amorphous Mo61Al39 oxynitride with 5% N was studied in ML-r2SCAN+rVV10 (remark: a learned potential made the glass), where its elastic modulus equals 66 GPa.
Within ML-DFT (r2SCAN), Co$_{0.55}$Fe$_{0.25}$Ta$_{0.2}$ amorphous alloy (remark: a learned potential made the glass; the modulus is about 15% above a fully relaxed glass's) is found to have an elastic modulus of 166 GPa.
Within ML-r2SCAN+rVV10, amorphous W59B33N8 at 2.093 g/cm³ (remark: a learned potential made the glass) is found to have an elastic modulus of 285 GPa.
a-Ta$_{0.5}$Al$_{0.35}$Sn$_{0.15}$O$_{2.075}$ was studied in ML-r2SCAN+rVV10 (remark: a learned potential made the glass), where its elastic modulus equals 111 GPa.
Within ML-r2SCAN+rVV10, a-Zr$_{0.8}$Hf$_{0.14}$Al$_{0.06}$O$_{1.97}$ (remark: a learned potential made the glass) is found to have an elastic modulus of 142 GPa.
Within ML-DFT (r2SCAN), Y$_{0.46}$Zr$_{0.27}$Ti$_{0.27}$ amorphous alloy (remark: a learned potential made the glass; the modulus is about 15% above a fully relaxed glass's) is found to have an elastic modulus of 47.8 GPa.
a-Bi$_{0.61}$Sr$_{0.39}$O$_{1.305}$ was studied in ML-r2SCAN+rVV10 (remark: a learned potential made the glass), where its elastic modulus equals 38.8 GPa.
a-Ti$_{0.51}$Zr$_{0.25}$La$_{0.24}$O$_{1.88}$ was studied in ML-r2SCAN+rVV10 (remark: a learned potential made the glass), where its elastic modulus equals 112 GPa.